These calculated values have been blurred a little, so none is exact

beta-Ga$_2$O$_3$ (space group C2/m, monoclinic), pair made of Fe on the Ga site and S on the O site by approximate HSE06 -> pair binding energy (positive = bound) for neutral defects -0.15 eV
baddeleyite-type HfO$_2$, pair made of S on the O site and Ta on the Hf site by approximate HSE06 (remark: a level of S_O–Ta_Hf may be missing) -> (3+/1+) defect level below the bottom of the conduction band 4.1 eV
alpha-quartz GeO2 (space group P3121), Hf on Ge's site next to Hf on Ge's site by approximate HSE06 -> (1+/0) defect level above the top of the valence band 1.21 eV
wurtzite GaN (space group P63mc), Be on Ga's site next to Ca on Ga's site by approximate HSE06 -> pair binding energy (positive = bound) for Fermi level at the conduction band minimum -0.42 eV
ordered Hf$_{0.5}$Zr$_{0.5}$O$_2$ (space group Pc, monoclinic), pair made of C on the O site and Mg on the Hf site, alloy in an ordered configuration by approximate HSE06 -> pair binding energy (positive = bound) for ($\mathrm{C_{O}}$-$\mathrm{Mg_{Hf}}$)′′′′ from $\mathrm{C_{O}}$′′ + $\mathrm{Mg_{Hf}}$′′ -1.34 eV
wurtzite AlN, pair made of C on the N site and Hf on the Al site by approximate HSE06 -> pair binding energy (positive = bound) for ($\mathrm{C_{N}}$-$\mathrm{Hf_{Al}}$)$^{×}$ from $\mathrm{C_{N}}$′ + $\mathrm{Hf_{Al}}^{•}$ 0.74 eV
α-Al$_2$O$_3$, Fe on the Al site by approximate HSE06 -> (0/1−) defect level above the top of the valence band 3.94 eV
beta-Si3N4 (space group P63/m), Ge on Si's site next to P on Si's site by approximate HSE06 (remark: Ge_Si–P_Si(-3) has rearranged away from the named sites; some electrons of Ge_Si–P_Si(-3) may be the host's own) -> (1−/3−) defect level above the top of the valence band 5.22 eV